Estimates for ideal, clean interfaces

{"compound": "film of CuPd(110) on fluorite-type calcium fluoride (111)", "method": "estimated r2SCAN+rVV10", "remark": "this method failed a lab check: a work of adhesion's change between two substrates", "work of interfacial separation per unit area [J m-2]": 0.53}
{"compound": "P6_3/mmc magnesium(10-10) with a R-3m PdCoO2(0001) overlayer", "method": "estimated r2SCAN+rVV10", "interface separation energy [J m-2]": 4.67}
{"compound": "I4_1/a calcium tungstate (001) with a P-31m strontium metaantimonate (10-12) overlayer", "method": "estimated r2SCAN+rVV10", "interface separation energy [J m-2]": 1}
{"compound": "film of tungsten(110) on O-ended delafossite-type PtCoO2(01−11)", "method": "estimated r2SCAN+rVV10", "remark": "this method has passed no lab check, and failed one on pairs that react", "work of interfacial separation per unit area [J m-2]": 3.71}
{"compound": "Im-3m Cr(110) on I23 Bi12SiO20(110)", "method": "estimated r2SCAN+rVV10", "remark": "this method failed a lab check: work of separation", "interface separation energy [J m-2]": 3}
{"compound": "Cmcm zirconium digermanide (001) with a Pm-3m TmMg(100) overlayer", "method": "estimated r2SCAN+rVV10", "interface separation energy [J m-2]": 2.7}
{"compound": "Fm-3m strontium oxide (100) with a P-3m1 CaCd2As2(0001) overlayer", "method": "estimated r2SCAN+rVV10", "interface separation energy [J m-2]": 0.83}
{"compound": "P4_2/mnm dititanium nitride (111) with a P-3m1 dititanium oxide (01-11) overlayer", "method": "estimated r2SCAN+rVV10", "interface separation energy [J m-2]": 4.53}
{"compound": "Pa-3 ruthenium disulfide (100) with a Fd-3m magnesium aluminate (100) overlayer", "method": "estimated r2SCAN+rVV10", "interface separation energy [J m-2]": 1.57}
{"compound": "P-3m1 SrMg2As2(0001) with a P-3m1 samarium oxysulfide (0001) overlayer", "method": "estimated r2SCAN+rVV10", "interface separation energy [J m-2]": 0.86}
{"compound": "film of magnesium(0001) on TiO2-ended cubic perovskite-type strontium titanate (001)", "method": "estimated r2SCAN+rVV10", "remark": "this method failed a lab check: a work of adhesion's change between two substrates", "work of interfacial separation per unit area [J m-2]": 1.3}
{"compound": "Fm-3m sodium bromide (100) with a Fm-3m thorium(100) overlayer", "method": "estimated r2SCAN+rVV10", "remark": "this method failed a lab check: work of separation", "interface separation energy [J m-2]": 0.33}
{"compound": "P4_2/nmc zirconia(100) with an I4/mcm pentatantalum trisilicide (110) overlayer", "method": "estimated r2SCAN+rVV10", "remark": "this method failed a lab check: work of separation", "interface separation energy [J m-2]": 2.44}
{"compound": "Fd-3m lanthanum zirconate (110) with a F-43m silicon carbide (110) overlayer", "method": "estimated r2SCAN+rVV10", "interface separation energy [J m-2]": 1.32}
{"compound": "R-3 In6WO12(11-20) with a P6/mmm yttrium disilicide (10-10) overlayer", "method": "estimated r2SCAN+rVV10", "remark": "this method failed a lab check: work of separation", "interface separation energy [J m-2]": 1.3}
{"compound": "I4/mmm Pa(110) on Pm-3m HfIr3(111)", "method": "estimated r2SCAN+rVV10", "interface separation energy [J m-2]": 5.35}